Machine-learning estimates for materials that may not exist (not calculations):

## Hf4SiGe3Te4 [P-42m, #111]
ML-r2SCAN results
plasma energy ħω_p (r2SCAN): 3.6 eV